ML estimates for real and hypothetical materials (not calculations).

Q: What does ML-PBE0 give for hexagonal LaInO3 (space group P-62c)?
A: The static dielectric constant is 16.7.

Task: estimate the ML-r²SCAN result for BaPdF6 (space group R-3m).
Answer: static dielectric constant 7.4

Q: What does ML-r2SCAN and HSE06 give for monoclinic YLaNa2O4 (space group P2/m)?
A: The static dielectric constant is 17.7.

Q: What does ML-r2SCAN and PBEsol+U give for InCr3TiS8 (space group R3m)?
A: The static dielectric constant is 15.9.

Q: What does ML-r2SCAN and r2SCAN+rVV10 give for Sc3Sb3SO13 (space group Pnc2)?
A: The static dielectric constant is 16.8.

Task: estimate the ML-r2SCAN+U and HSE06 result for CaBa(SeO4)2 (space group I-4m2).
Answer: static dielectric constant 7.5

Task: estimate the ML-r²SCAN result for Al2Te4O11 (space group P21/c).
Answer: static dielectric constant 13.9

Q: What does ML-r2SCAN and HSE06 give for monoclinic GaCuLiI6 (space group C2/c)?
A: The static dielectric constant is 9.2.

Task: estimate the ML-r2SCAN+D4 result for monoclinic LaAsO3 (space group P21).
Answer: static dielectric constant 13.2

Task: estimate the ML-r2SCAN and HSE06 result for K2Re3Se6 (space group C2/c).
Answer: static dielectric constant 10.7

Task: estimate the ML-r²SCAN result for triclinic SrNa2P2O7 (space group P-1).
Answer: static dielectric constant 7.2

Q: What does ML-r2SCAN and HSE06 give for rhombohedral SrCd3C4O12 (space group R32)?
A: The static dielectric constant is 10.0.